Estimated by a model fitted to DFT

Formula  Theory  Remark  Result
I4/mmm SrGa4(112) on R-3m KLaO2(0001)  ML-r2SCAN+rVV10  this method failed a lab check: work of separation  work of separation (WoS) 0.35 J m-2
hexagonal Nb<sub>3</sub>Se<sub>4</sub>(10-10)/tetragonal Sm<sub>2</sub>O<sub>2</sub>Te(103) stack  ML-r2SCAN+rVV10  this method failed a lab check: work of separation  work of separation (WoS) 1.04 J m-2
P63mc CdSe(11-20) on Fm-3m Cs2ZrCl6(100)  ML-r2SCAN+rVV10  -  work of separation (WoS) 0.21 J m-2
fcc Cu(111)/chalcopyrite AgAlTe<sub>2</sub>(101) stack  ML-r2SCAN+rVV10  this method failed a lab check: work of separation  work of separation (WoS) 1.29 J m-2
Pbcm PbO(100) on R-3m Ba2PCl(0001)  ML-r2SCAN+rVV10  -  work of separation (WoS) 0.18 J m-2
α-W(110)/rhombohedral Ni<sub>3</sub>Se<sub>2</sub>(10-11) stack  ML-r2SCAN+rVV10  -  work of separation (WoS) 2.84 J m-2
P6/mmm ZrB2(11-20) on Fm-3m CaS(100)  ML-r2SCAN+rVV10  this method failed a lab check: work of separation  work of separation (WoS) 1.05 J m-2
tetragonal NbP(101)/GaSe(0001) (P6<sub>3</sub>/mmc) stack  ML-r2SCAN+rVV10  this method failed a lab check: work of separation  work of separation (WoS) 0.39 J m-2
cubic GaAs(111)A/cubic AlP(111)A stack  ML-r2SCAN+rVV10  -  work of separation (WoS) 1.69 J m-2
cubic Cu<sub>3</sub>NbSe<sub>4</sub>(110)/cubic GaP(110) stack  ML-r2SCAN+rVV10  -  work of separation (WoS) 0.9 J m-2
tetragonal TiSb<sub>2</sub>(101)/orthorhombic Ag<sub>2</sub>SiO<sub>3</sub>(001) stack  ML-r2SCAN+rVV10  this method failed a lab check: work of separation  work of separation (WoS) 2.01 J m-2
monoclinic LaNbO<sub>4</sub>(22-1)/monoclinic ZnWO<sub>4</sub>(110) stack  ML-r2SCAN+rVV10  -  work of separation (WoS) 1.21 J m-2
RuAl(110)/β-NaFeO2-type LiGaO<sub>2</sub>(010) interface  ML-r2SCAN+rVV10  this method failed a lab check: a work of adhesion's change between two substrates  interfacial cleavage energy 1.93 J m-2
cubic NaF(100)/orthorhombic BaCl<sub>2</sub>(100) stack  ML-r2SCAN+rVV10  -  work of separation (WoS) 0.22 J m-2
monoclinic InTaO<sub>4</sub>(110)/rhombohedral NaNO<sub>3</sub>(10-14) stack  ML-r2SCAN+rVV10  -  work of separation (WoS) 0.83 J m-2
tetragonal BaNb<sub>4</sub>O<sub>6</sub>(001)/cubic CdTe(100) stack  ML-r2SCAN+rVV10  this method failed a lab check: work of separation  work of separation (WoS) 0.73 J m-2
Imma BaAg2(121) on Fm-3m Cu(100)  ML-r2SCAN+rVV10  -  work of separation (WoS) 1.99 J m-2
Pm-3m LaPb3(110) on Fm-3m ZrO2(110)  ML-r2SCAN+rVV10  this method failed a lab check: work of separation  work of separation (WoS) 1.51 J m-2
fcc Cu(110)/monoclinic AlNbO<sub>4</sub>(110) stack  ML-r2SCAN+rVV10  this method failed a lab check: work of separation  work of separation (WoS) 1.09 J m-2
orthorhombic RuB<sub>2</sub>(100)/oP<sub>10</sub>-CrB<sub>4</sub>(100) stack  ML-r2SCAN+rVV10  -  work of separation (WoS) 4.21 J m-2
cubic Na<sub>2</sub>S(110)/cubic BAs(110) stack  ML-r2SCAN+rVV10  -  work of separation (WoS) 0.78 J m-2
Fm-3m YSe(100) on R-3c Zr3O(0001)  ML-r2SCAN+rVV10  -  work of separation (WoS) 1.9 J m-2
C15 NdMg<sub>2</sub>(111)/α-ThSiO<sub>4</sub>(100) stack  ML-r2SCAN+rVV10  this method failed a lab check: work of separation  work of separation (WoS) 1.38 J m-2
tetragonal ZrO<sub>2</sub>(001)/triclinic CaGe<sub>2</sub>O<sub>5</sub>(10-1) stack  ML-r2SCAN+rVV10  -  work of separation (WoS) 1.98 J m-2
tetragonal Nb<sub>5</sub>Ge<sub>3</sub>(101)/orthorhombic SrCO<sub>3</sub>(001) stack  ML-r2SCAN+rVV10  this method failed a lab check: work of separation  work of separation (WoS) 1.29 J m-2
hexagonal PtSb(10-10)/tetragonal Cu<sub>2</sub>CdSiTe<sub>4</sub>(001) stack  ML-r2SCAN+rVV10  this method failed a lab check: work of separation  work of separation (WoS) 0.61 J m-2
cubic PrB<sub>6</sub>(111)/hexagonal ZrNi<sub>3</sub>(0001) stack  ML-r2SCAN+rVV10  -  work of separation (WoS) 2.92 J m-2
rhombohedral Sb(0001)/cubic CdSe(111)A stack  ML-r2SCAN+rVV10  this method failed a lab check: work of separation  work of separation (WoS) 0.38 J m-2
rhombohedral B(01-12)/SiO<sub>2</sub>(110) (I-42d) stack  ML-r2SCAN+rVV10  -  work of separation (WoS) 3.35 J m-2
orthorhombic MoP<sub>2</sub>(010)/cubic BeS(100) stack  ML-r2SCAN+rVV10  this method failed a lab check: work of separation  work of separation (WoS) 1.05 J m-2
cubic TaC(100)/hcp Tl(10-10) stack  ML-r2SCAN+rVV10  -  work of separation (WoS) 1.02 J m-2
C40 NbGe<sub>2</sub>(10-10)/rhombohedral RbLuSe<sub>2</sub>(10-11) stack  ML-r2SCAN+rVV10  this method failed a lab check: work of separation  work of separation (WoS) 0.88 J m-2